{"compound": "KBiSe2", "space_group": "P-1", "method": "ML-r2SCAN and r2SCAN+rVV10", "total (electronic + ionic) dielectric constant": 26.0}
{"compound": "AgRhS4Sn", "space_group": "Imma", "method": "ML-r²SCAN", "total (electronic + ionic) dielectric constant": 13.2}
{"compound": "KO3U", "space_group": "Pnma", "method": "ML-r2SCAN+U and HSE06", "total (electronic + ionic) dielectric constant": 16.4}
{"compound": "Ba2LuHfHO5", "space_group": "P4/mmm", "method": "ML-HSE", "total (electronic + ionic) dielectric constant": 29.7}
{"compound": "Ag4Ca4S4Se5Y2", "space_group": "Pm", "method": "ML-r2SCAN and r2SCAN+rVV10", "total (electronic + ionic) dielectric constant": 15.8}
{"compound": "Zn7Fe2O10", "space_group": "R3m", "method": "ML-r2SCAN+U and HSE06", "total (electronic + ionic) dielectric constant": 10.6}
{"compound": "F12ISn3Tl", "space_group": "P2/c", "method": "ML-r2SCAN+rVV10 and HSE06", "total (electronic + ionic) dielectric constant": 9.2}
{"compound": "Al3Ba4CrGa4O16", "space_group": "P4/nbm", "method": "ML-r2SCAN and r2SCAN+rVV10", "total (electronic + ionic) dielectric constant": 11.0}
{"compound": "O4SSr", "space_group": "Cmcm", "method": "ML-r²SCAN", "total (electronic + ionic) dielectric constant": 6.7}
{"compound": "CoO4P", "space_group": "Cmcm", "method": "ML-r2SCAN+U, with HSE06's ε∞", "total (electronic + ionic) dielectric constant": 11.3}
{"compound": "Be3Cs4H10", "space_group": "Cmce", "method": "ML-r²SCAN", "total (electronic + ionic) dielectric constant": 6.9}
{"compound": "C6GeLa", "space_group": "P6_3mc", "method": "ML-r²SCAN", "total (electronic + ionic) dielectric constant": 12.0}
{"compound": "BaCaN2Zn", "space_group": "I4mm", "method": "ML-r²SCAN", "total (electronic + ionic) dielectric constant": 21.6}
{"compound": "CsKNaP11", "space_group": "Cmm2", "method": "ML-r²SCAN", "total (electronic + ionic) dielectric constant": 8.0}
{"compound": "CrGaO6Y2", "space_group": "P-1", "method": "ML-r2SCAN+U and HSE06", "total (electronic + ionic) dielectric constant": 17.0}
{"compound": "CMnO3", "space_group": "P-1", "method": "ML-r2SCAN and HSE06", "total (electronic + ionic) dielectric constant": 8.6}